According to ML-DFT-HSE06, a-Te-Ge-Se-Si (23 at.% Ge, 11 at.% Se and 8 at.% Si, balance Te) (remark: a learned potential made the glass) has a predicted gap without tail states of 1.42 eV.
According to ML-r²SCAN+D3, a-Se-As-Si (27 at.% As and 7 at.% Si, balance Se) (remark: a learned potential made the glass) has a predicted gap without tail states of 1.80 eV.
At the ML-DFT-HSE06 level, a-Se-Si (26 at.% Si, balance Se) (remark: a learned potential made the glass) shows a predicted gap without tail states of 2.79 eV.
At the ML-DFT-HSE06 level, a-Se-S-Ge-Ga (16 at.% S, 9 at.% Ge and 5 at.% Ga, balance Se) (remark: a learned potential made the glass) shows a predicted gap without tail states of 2.21 eV.
According to ML-DFT-r2SCAN, amorphous aluminum titanium silicon oxide (Ti/(Al+Ti+Si) = 0.27, Si/(Al+Ti+Si) = 0.14) (remark: a learned potential made the glass) has a predicted gap with tail states of 3.13 eV.
According to ML-DFT-HSE06, a-Se-S-Ge-Ga (19 at.% S, 18 at.% Ge and 13 at.% Ga, balance Se) (remark: a learned potential made the glass) has a predicted gap without tail states of 2.37 eV.
At the ML-r²SCAN+D3 level, amorphous Ge33Sb7Se60 (remark: a learned potential made the glass) shows a predicted gap without tail states of 1.61 eV.
At the ML-DFT-HSE06 level, a-SiYON (35.6 at.% Si, 1.5 at.% Y, 42.2 at.% O and 20.8 at.% N) (remark: a learned potential made the glass) shows a predicted gap with tail states of 4.55 eV.
At the ML-DFT-r2SCAN level, amorphous Al72Ti28 oxynitride with 13% N (remark: a learned potential made the glass) shows a predicted gap with tail states of 2.57 eV.
At the ML-DFT-r2SCAN level, amorphous Y45Si25Fe16Sc14 oxide (remark: a learned potential made the glass) shows a predicted gap with tail states of 3.62 eV.
According to ML-DFT-HSE06, amorphous S45Ge14Se24Te17 (remark: a learned potential made the glass) has a predicted gap without tail states of 2.14 eV.
According to ML-r²SCAN+D3, a-Te-Se-Al (36 at.% Se and 10 at.% Al, balance Te) (remark: a learned potential made the glass) has a predicted gap without tail states of 1.01 eV.
According to ML-DFT-HSE06, amorphous silicon lanthanum strontium oxide (La/(Si+La+Sr) = 0.17, Sr/(Si+La+Sr) = 0.14) (remark: a learned potential made the glass) has a predicted gap with tail states of 5.68 eV.
At the ML-DFT-r2SCAN level, amorphous scandium germanium oxide (Ge/(Sc+Ge) = 0.44) (remark: a learned potential made the glass) shows a predicted gap with tail states of 3.89 eV.
According to ML-DFT-HSE06, a-Sb-Ge-S-Se (27 at.% Ge, 24 at.% S and 20 at.% Se, balance Sb) (remark: a learned potential made the glass) has a predicted gap without tail states of 1.65 eV.
According to ML-DFT-HSE06, amorphous Ge oxynitride with 34% N (remark: a learned potential made the glass) has a predicted gap with tail states of 3.34 eV.
According to ML-DFT-HSE06, amorphous Sb7Si10Te62Se21 (remark: a learned potential made the glass) has a predicted gap without tail states of 1.43 eV.
According to ML-DFT-HSE06, a-S-Sb-Ge (32 at.% Sb and 12 at.% Ge, balance S) (remark: a learned potential made the glass) has a predicted gap without tail states of 2.28 eV.
According to ML-DFT-HSE06, amorphous As23Ga10Ge12S55 (remark: a learned potential made the glass) has a predicted gap without tail states of 2.49 eV.
At the ML-DFT-HSE06 level, amorphous silicon scandium titanium oxide (Sc/(Si+Sc+Ti) = 0.19, Ti/(Si+Sc+Ti) = 0.06) (remark: a learned potential made the glass) shows a predicted gap with tail states of 5.07 eV.
At the ML-r²SCAN+D3 level, a-Te-As-Si-Se (27 at.% As, 19 at.% Si and 8 at.% Se, balance Te) (remark: a learned potential made the glass) shows a predicted gap without tail states of 1.27 eV.
According to ML-DFT-HSE06, amorphous aluminum silicon lanthanum oxide (Si/(Al+Si+La) = 0.32, La/(Al+Si+La) = 0.16) (remark: a learned potential made the glass) has a predicted gap with tail states of 5.55 eV.
At the ML-DFT-r2SCAN level, amorphous Al41Si31Y28 oxide (remark: a learned potential made the glass) shows a predicted gap with tail states of 4.51 eV.
At the ML-DFT-r2SCAN level, amorphous silicon strontium oxide (Si0.92Sr0.08O1.92) (remark: a learned potential made the glass) shows a predicted gap with tail states of 4.56 eV.